Rough figures, taken from calculations and perturbed at random

Crystal & Symmetry & Case & Theory & Remark & Result \\
\hline
zinc-blende InP & - & V$_{P}$-mediated Se$_{P}$ diffusion, neutral & approximate r2SCAN & - & E$_{mig}$ for 3D diffusion 2.06 eV \\
diamond cubic Si & No. 227 & C–vacancy pair & approximate HSE06 & - & E$_{b}$ (Fermi energy at mid-gap, energy cost of separating the pair) 0.32 eV \\
alpha-quartz SiO2 & P3221 & As on Si's site next to S on O's site & approximate HSE06 & - & (0/−1) thermodynamic transition level above the valence band edge 4.46 eV \\
HfO$_{2}$ & No. 29 & complex formed by Ta replacing Hf and Mg replacing Hf & approximate HSE06 & the host may rearrange around Mg_Hf(0) & E$_{b}$ (neutral pair from neutral constituents, energy cost of separating the pair) 3.26 eV \\
β-Si$_{3}$N$_{4}$ & - & interstitial H (H$_{i}$) diffusion, +1 charge state & approximate r2SCAN & - & migration barrier along [0 0 1] 1.45 eV \\
zinc-blende AlAs & No. 216 & complex formed by H at an interstitial site and a vacancy on the Al sublattice & approximate HSE06 & v_Al–H_i can rearrange into a lower defect; v_Al can rearrange into a lower defect & E$_{b}$ (V$_{Al}$′ + H$_{i}^{•}$ -> (V$_{Al}$–H$_{i}$)$^{×}$, energy cost of separating the pair) 1.54 eV \\
diamond-cubic C & - & interstitial Sb (Sb$_{i}$) diffusion, neutral, unpaired electrons: 1 & approximate r2SCAN & - & E$_{mig}$ for 3D diffusion 5.69 eV \\
bulk 2H-WSe$_{2}$ & - & V$_{Se}$-mediated Cl$_{Se}$ diffusion, +1 charge state & approximate HSE06 & - & E$_{m}$ in the (0 0 1) plane 3.22 eV \\
cubic GaSb & - & complex formed by Si replacing Sb and a Ga antisite on the Sb site & approximate HSE06 & Ga_Sb(0) may not be converged & E$_{b}$ (neutral pair from neutral constituents, energy cost of separating the pair) 0.27 eV \\
bixbyite Y$_{2}$O$_{3}$ & - & complex formed by Zr replacing Y and F replacing O & approximate HSE06 & - & E$_{b}$ (F$_{O}$′ + Zr$_{Y}$′ -> (F$_{O}$–Zr$_{Y}$)′′, energy cost of separating the pair) 0.2 eV \\
wurtzite AlN & - & complex formed by Y replacing Al and C replacing N & approximate HSE06 & - & E$_{b}$ (Fermi energy at the conduction band edge, energy cost of separating the pair) 0.03 eV \\
alpha-Al2O3 & R-3c & Ga on Al's site next to interstitial Cu & approximate HSE06 & the host may rearrange around Ga_Al–Cu_i(-1) & (+1/−1) thermodynamic transition level above the valence band edge 6.42 eV \\
zircon-type ZrSiO$_{4}$ & - & interstitial La (La$_{i}$) diffusion, +3 charge state & approximate r2SCAN & In r2SCAN a form with the displaced host atom further from the guest, or the host further rearranged, lies up to 0.2 eV below the lowest compact form & migration barrier along [0 0 1] 2.4 eV \\
MgO & No. 225 & complex formed by Li replacing Mg and B replacing Mg & approximate HSE06 & - & E$_{b}$ (B$_{Mg}^{•}$ + Li$_{Mg}$′ -> (B$_{Mg}$–Li$_{Mg}$)$^{×}$, energy cost of separating the pair) 0.99 eV \\
Ge & Fd-3m & C migration by the vacancy mechanism, diamond-cubic, on Ge's site, paired with a vacancy of Ge, charge -2 & approximate r2SCAN & - & E$_{mig}$ for 3D diffusion 2.32 eV \\
wurtzite GaN & P63mc & C on Ga's site next to P on N's site & approximate HSE06 & C_Ga–P_N(+1) can rearrange into a lower defect; C_Ga–P_N can rearrange into a lower defect & E$_{b}$ (C$_{Ga}^{•}$ + P$_{N}^{×}$ -> (C$_{Ga}$–P$_{N}$)$^{•}$, energy cost of separating the pair) 1.32 eV \\
wurtzite BeO & - & oxygen–beryllium divacancy & approximate HSE06 & - & (0/−1) thermodynamic transition level below the conduction band edge 4.18 eV \\
monoclinic ZrO$_{2}$ & - & complex formed by Nb replacing Zr and La replacing Zr & approximate HSE06 & - & E$_{b}$ (neutral pair from neutral constituents, energy cost of separating the pair) 3.32 eV \\
InGaZnO$_{4}$ & No. 10 & complex formed by Si replacing Ga and Mg replacing Zn, alloy in an ordered configuration & approximate HSE06 & - & E$_{b}$ (neutral pair from neutral constituents, energy cost of separating the pair) -0.03 eV \\
zinc-blende ZnS & - & complex formed by H at an interstitial site and Na replacing Zn & approximate HSE06 & - & E$_{b}$ (neutral pair from neutral constituents, energy cost of separating the pair) 3.56 eV \\
wurtzite ZnO & - & complex formed by Li at an interstitial site and Ag replacing Zn & approximate HSE06 & - & E$_{b}$ (Fermi energy at the valence band edge, energy cost of separating the pair) 0.08 eV \\
zinc-blende GaAs & No. 216 & complex formed by Te replacing As and B replacing Ga & approximate HSE06 & - & E$_{b}$ (neutral pair from neutral constituents, energy cost of separating the pair) 0.08 eV \\
bixbyite In$_{2}$O$_{3}$ & - & complex formed by Si replacing In and Al replacing In & approximate HSE06 & the host may rearrange around Al_In–Si_In(+3) & E$_{b}$ (Al$_{In}^{•}$ + Si$_{In}^{•}$ + h⁺ -> (Al$_{In}$–Si$_{In}$)$^{•••}$, energy cost of separating the pair) 0.64 eV \\
molybdenite (MoS$_{2}$) & No. 194 & complex formed by P replacing S and N replacing S & approximate HSE06 & N_S–P_S(-2) has its parts in two layers & E$_{b}$ (Fermi energy at mid-gap, energy cost of separating the pair) 0.18 eV \\